Estimates for ideal, clean interfaces

With ML-r²SCAN+rVV10, we obtain for a film of cubic LuPd(110) on cubic Cu3Au(110) an ideal work of separation (W_sep) of 3 J/m2.
With ML-r²SCAN+rVV10, we obtain for R-3m Bi(0001) on P-3m1 Hf2N2S(0001) (remark: this method failed a lab check: work of separation) an ideal work of separation (W_sep) of 0.42 J/m2.
With ML-r²SCAN+rVV10, we obtain for a film of cubic ScPt3(110) on cubic GaAs(110) (remark: this method failed a lab check: work of separation) an ideal work of separation (W_sep) of 2.69 J/m2.
Calculations on a film of cubic AlP(100) on cubic antiperovskite K3OI(100) with ML-r²SCAN+rVV10 yield an ideal work of separation (W_sep) of 2.44 J/m2.
Calculations on R-3m Y2C(0001) on Pa-3 SrN2O6(111) with ML-r²SCAN+rVV10 (remark: this method failed a lab check: work of separation) yield an ideal work of separation (W_sep) of 4.03 J/m2.
With ML-r²SCAN+rVV10, we obtain for a film of cubic NbC(100) on tetragonal Bi2O2Se(103) (remark: this method failed a lab check: work of separation) an ideal work of separation (W_sep) of 1.1 J/m2.
Calculations on a film of tetragonal NbTe4(100) on cubic Na2S(110) with ML-r²SCAN+rVV10 (remark: this method failed a lab check: work of separation) yield an ideal work of separation (W_sep) of 0.39 J/m2.
With ML-r²SCAN+rVV10, we obtain for a film of orthorhombic MgTi2O5(110) on polar orthorhombic ZrO2(100) an ideal work of separation (W_sep) of 1.6 J/m2.
With ML-r²SCAN+rVV10, we obtain for a film of delafossite PtCoO2(11-20) on tetragonal ZrH2(101) an ideal work of separation (W_sep) of 3.18 J/m2.
Calculations on I4/mcm Zr2Ni(211) on Pm-3m CoAl(110) with ML-r²SCAN+rVV10 yield an ideal work of separation (W_sep) of 3.89 J/m2.
Calculations on C-terminated Ti3AlC(111) covered by Sb(0001) with ML-r²SCAN+rVV10 (remark: this method has passed no lab check, and failed one on pairs that react) yield a separation work of 1.29 J/m2.
Calculations on a film of TiSi2(001) [Cmcm] on trigonal SrZn2As2(10-11) with ML-r²SCAN+rVV10 (remark: this method failed a lab check: work of separation) yield an ideal work of separation (W_sep) of 1.01 J/m2.
With ML-r²SCAN+rVV10, we obtain for a film of hexagonal Mg(10-10) on orthorhombic Ru5Si3(010) an ideal work of separation (W_sep) of 2.82 J/m2.
With ML-r²SCAN+rVV10, we obtain for a film of tetragonal Zr3Si(110) on tetragonal MgF2(100) (remark: this method failed a lab check: work of separation) an ideal work of separation (W_sep) of 1.09 J/m2.
Calculations on P-3m1 PtTe2(0001) on P-3m1 PtS2(0001) with ML-r²SCAN+rVV10 (remark: this method failed a lab check: work of separation) yield an ideal work of separation (W_sep) of 0.32 J/m2.
Calculations on Y2Si2O7(111) covered by CoAl(110) with ML-r²SCAN+rVV10 (remark: this method failed a lab check: a work of adhesion's change between two substrates) yield a separation work of 0.99 J/m2.
With ML-r²SCAN+rVV10, we obtain for a film of face-centered cubic Pt(100) on tetragonal Mo5Ge3(100) an ideal work of separation (W_sep) of 3.78 J/m2.
With ML-r²SCAN+rVV10, we obtain for I4/mcm Zr2Si(211) on P-62m TaN(10-11) an ideal work of separation (W_sep) of 3.9 J/m2.
With ML-r²SCAN+rVV10, we obtain for a film of cubic Mg3NF3(100) on orthorhombic SrHfO3(101) an ideal work of separation (W_sep) of 2.55 J/m2.
Calculations on a film of antifluorite Ir2P(100) on cubic LaMg(100) with ML-r²SCAN+rVV10 yield an ideal work of separation (W_sep) of 4.43 J/m2.
With ML-r²SCAN+rVV10, we obtain for a film of orthorhombic PdSi(101) on TiO2(110) [P42/mnm] (remark: this method failed a lab check: work of separation) an ideal work of separation (W_sep) of 0.99 J/m2.
With ML-r²SCAN+rVV10, we obtain for a film of tetragonal BaNb7O9(001) on tetragonal CsN3(100) (remark: this method failed a lab check: work of separation) an ideal work of separation (W_sep) of 0.95 J/m2.
Calculations on a film of tetragonal Sn(100) on body-centered cubic Li(111) with ML-r²SCAN+rVV10 yield an ideal work of separation (W_sep) of 1.47 J/m2.
With ML-r²SCAN+rVV10, we obtain for a film of CuAu-I-type MnPt(110) on cubic Ir(111) an ideal work of separation (W_sep) of 4.56 J/m2.